Sc$_4$V$_2$Al$_3$C$_3$ (space group C2/c) was studied in ML-DFT-r2SCAN, where its absorption of a small sphere in water (700 to 1350 nm) equals 6.33 μm²/μm³.
Within ML-r2SCAN shifted to the HSE06 gap, Ba30Fe6BN27 (space group P1) is found to have a predicted onset above band gap of 0.135 eV.
Y$_2$AgTi$_2$ (space group C2/m) was studied in ML-DFT-r2SCAN, where its elastic constant (C12) equals 49 GPa.
Within ML-DFT-r2SCAN, La$_2$GdReSe$_6$ (space group Fm$\bar{3}$m) is found to have a lead of parallel spins over the best other order of 1 meV per magnetic atom.
Within ML-r2SCAN+SOC, Er$_6$CoBr$_{10}$ (space group P$\bar{1}$) is found to have a conduction spin splitting of 0.0 meV.
Cd$_2$HgMo$_4$W$_2$O$_{21}$ (space group C2) was studied in ML-r2SCAN shifted to the HSE06 gap, where its onset of direct absorption at 1 per μm equals 4.22 eV.
Within ML-r2SCAN+U, a NiMnLa$_2$O$_6$(001) slab (space group P2$_1$/c) is found to have a tensile surface stress averaged over directions of 1.19 N/m.
Within ML-DFT-r2SCAN, CaCu(SeO4)2 (space group P-1) is found to have an isochoric specific heat at 298 K of 0.570 J/(g K).
SrCaHf$_3$Ti$_2$Zn$_2$O$_{14}$ (space group P2$_1$) was studied in ML-r2SCAN+rVV10, where its Young's modulus equals 230 GPa.
Within ML-r2SCAN+U+rVV10, AlCr2InNi2F9 (space group P1) is found to have a predicted gap slope with log volume of 1.25 eV.
the CuS/AlAs(110) metal-semiconductor junction was studied in ML-r2SCAN with HSE06 band edges (remark: this method failed a lab check), where its hole barrier equals 0.90 eV.
The (110) face of As1 Ga1 S4 (space group Ia-3) was studied in ML-r2SCAN+rVV10, where its predicted gap at face equals 1.33 eV.